## ZrMo2 contact on β-Ga2O3 (-201)
ML-r²SCAN with HSE06 band edges results
remark: this method failed a lab check
electron barrier: -0.09 eV

## LaOs2 contact on InAlAs2 (001)
ML-r²SCAN with HSE06 band edges results
remark: this method failed a lab check
electron barrier: 0.17 eV

## Ni contact on Ge (110)
ML-r²SCAN with HSE06 band edges results
remark: this method failed a lab check
electron barrier: 0.57 eV

## Pd3P contact on GaN (000-1)
ML-r²SCAN with HSE06 band edges results
remark: this method failed a lab check
electron barrier: 1.61 eV

## Ni2In contact on GaN (000-1)
ML-r²SCAN with HSE06 band edges results
remark: this method failed a lab check
electron barrier: 1.90 eV

## Cr3Ga contact on Si (111)
ML-r²SCAN with HSE06 band edges results
remark: this method failed a lab check
electron barrier: 0.44 eV

## YGe contact on GaN (000-1)
ML-r²SCAN with HSE06 band edges results
remark: this method failed a lab check
electron barrier: 0.73 eV

## YS contact on GaN (10-10)
ML-r²SCAN with HSE06 band edges results
remark: this method failed a lab check
electron barrier: 0.85 eV

## Nb4N5 contact on c-BN (001)
ML-r²SCAN with HSE06 band edges results
remark: this method failed a lab check
electron barrier: 3.25 eV

## Ni3B on Ge(111)
ML-r²SCAN with HSE06 band edges results
remark: this method failed a lab check
electron barrier: 0.62 eV

## Hf contact on 3C-SiC (110)
ML-r²SCAN with HSE06 band edges results
remark: this method failed a lab check
electron barrier: 0.40 eV

## ErS on 6H-SiC(000-1)
ML-r²SCAN with HSE06 band edges results
remark: this method failed a lab check; 4f levels left out
electron barrier: 2.64 eV